# Neural-network predictions for known or invented materials (not calculations)

Q: What does ML-r2SCAN+rVV10 shifted to the HSE06 gap give for S1 Sb2 Te2 [C2/m]?
A: The RI (long-wavelength limit) is 4.25.

Task: estimate the ML-r2SCAN+rVV10 shifted to the HSE06 gap result for As2 Ga4 Ge1 S1 [I-42m].
Answer: RI (long-wavelength limit) 3.30

Q: What does ML-r2SCAN shifted to the HSE06 gap give for Ba1 O4 Sn3 [P-62c]?
A: The RI (long-wavelength limit) is 2.32.

Q: What does ML-r2SCAN+U shifted to the HSE06 gap give for TbFe3(BiO3)4 [R32]?
A: The RI (long-wavelength limit) is 2.35.

Q: What does ML-r2SCAN shifted to the HSE06 gap give for C2 In1 N4 Na1 [Pbcn]?
A: The RI (long-wavelength limit) is 1.88.

Q: What does ML-r2SCAN shifted to the HSE06 gap give for Ca2 F1 O3 W1 [C2/m]?
A: The RI (long-wavelength limit) is 2.07.

Task: estimate the ML-r2SCAN+rVV10 shifted to the HSE06 gap result for Mg2 S3 Te1 Zn2 [C2].
Answer: RI (long-wavelength limit) 2.24

Task: estimate the ML-r2SCAN shifted to the HSE06 gap + spin-orbit coupling result for BiI3 [P-31m].
Answer: RI (long-wavelength limit) 2.76

Q: What does ML-r2SCAN+U shifted to the HSE06 gap give for Ag4 Br9 I3 V4 [C2/m]?
A: The RI (long-wavelength limit) is 2.07.

Task: estimate the ML-r2SCAN shifted to the HSE06 gap result for O24 Si6 Te1 Ti4 Zn2 [P21].
Answer: RI (long-wavelength limit) 1.89

Task: estimate the ML-r2SCAN shifted to the HSE06 gap result for Cu4 P10 Si1 [R3m].
Answer: RI (long-wavelength limit) 3.54

Q: What does ML-r2SCAN shifted to the HSE06 gap give for Cs1 I1 Mn1 O6 [R-3]?
A: The RI (long-wavelength limit) is 1.88.

Task: estimate the ML-r2SCAN+rVV10 shifted to the HSE06 gap result for Cs1 F1 Se2 Th1 [P21/m].
Answer: RI (long-wavelength limit) 2.07

Q: What does ML-r2SCAN shifted to the HSE06 gap give for N2 Te1 Zr2 [Ibam]?
A: The RI (long-wavelength limit) is 3.07.

Q: What does ML-r2SCAN+U shifted to the HSE06 gap give for F12 Ta2 V1 [P-1]?
A: The RI (long-wavelength limit) is 1.592.

Q: What does ML-r2SCAN shifted to the HSE06 gap give for Cl2 Co3 Cu2 O4 [I4/mmm]?
A: The RI (long-wavelength limit) is 2.16.

Task: estimate the ML-r2SCAN shifted to the HSE06 gap result for Cs3Pb2SnF9 [P-3m1].
Answer: RI (long-wavelength limit) 1.71

Task: estimate the ML-r2SCAN+rVV10 shifted to the HSE06 gap result for Cu2 Ga6 H8 I2 N2 [P-1].
Answer: RI (long-wavelength limit) 2.32

Q: What does ML-r2SCAN+rVV10 shifted to the HSE06 gap give for NbOClBr [C2]?
A: The RI (long-wavelength limit) is 2.32.

Task: estimate the ML-r2SCAN+rVV10 shifted to the HSE06 gap result for As2 Mg1 Sr2 [P-3m1].
Answer: RI (long-wavelength limit) 2.81

Q: What does ML-r2SCAN shifted to the HSE06 gap give for Cs1 F8 Fe1 [P4/nmm]?
A: The RI (long-wavelength limit) is 1.67.

Task: estimate the ML-r2SCAN+rVV10 shifted to the HSE06 gap result for C6H12K2O12S2 [P-1].
Answer: RI (long-wavelength limit) 1.64

Q: What does ML-r2SCAN shifted to the HSE06 gap give for AgAuF7 [Pnma]?
A: The RI (long-wavelength limit) is 1.96.

Task: estimate the ML-r2SCAN+rVV10 shifted to the HSE06 gap result for C10H14LiN5O3 [P-1].
Answer: RI (long-wavelength limit) 1.67

Q: What does ML-r2SCAN shifted to the HSE06 gap give for Zr2(CN2)N2 [I4/mmm]?
A: The RI (long-wavelength limit) is 2.46.

Q: What does ML-r2SCAN+rVV10 shifted to the HSE06 gap give for Br6 Ir1 Na2 Rb1 [R3]?
A: The RI (long-wavelength limit) is 1.82.

Task: estimate the ML-r2SCAN+rVV10 shifted to the HSE06 gap result for Cs1 O4 Se1 Tl1 [I-4].
Answer: RI (long-wavelength limit) 1.73

Q: What does ML-r2SCAN shifted to the HSE06 gap give for F15 K1 La4 Rb2 [P21/m]?
A: The RI (long-wavelength limit) is 1.522.

Q: What does ML-r2SCAN shifted to the HSE06 gap + spin-orbit coupling give for NiBiF5 [P21/c]?
A: The RI (long-wavelength limit) is 1.70.

Q: What does ML-r2SCAN shifted to the HSE06 gap give for Be8Ag7BiF24 [C2/m]?
A: The RI (long-wavelength limit) is 1.581.

Task: estimate the ML-r2SCAN+rVV10 shifted to the HSE06 gap result for Ag2 O1 S5 Sb2 Zr1 [P-1].
Answer: RI (long-wavelength limit) 3.00

Q: What does ML-r2SCAN+U shifted to the HSE06 gap give for SrFe12O19 [P63/mmc]?
A: The RI (long-wavelength limit) is 2.27.